formula; space group; case; theory; remark; result
Rh; Im-3m; dilute Al solute; ML-r2SCAN; -; heat of solution from its element -2.1 eV
Y4BiSe2; No. 139; -; ML-r2SCAN; without LO-TO splitting; highest zone-center phonon frequency 229 cm⁻¹
NbAu2/InAs(110) interface; -; -; ML-r2SCAN with HSE06 band edges; this method failed a lab check; electron barrier -0.4 eV
junction between AlAs0.875Sb0.125 and In0.1875Al0.5Ga0.3125As (substrate: GaAs(001)); -; -; ML-HSE06 with spin–orbit coupling; this method failed a lab check; hole barrier from the first layer into the second -0.1 eV
Sc6SO12; No. 148; neutral Sc-site vacancy (V_Sc), Sc-rich chemical potentials; ML-r2SCAN; -; formation energy 13.6 eV
amorphous Ti50La28Nb17Zr5 oxide; -; -; ML-r2SCAN+rVV10; a learned potential made the glass; Young's modulus 101 GPa
EuNi9Ge4; No. 140; -; ML-r2SCAN; -; shear modulus 57 GPa
Fe6GaGe; P4/mmm; (201) surface; ML-r2SCAN; -; work function 4.4 eV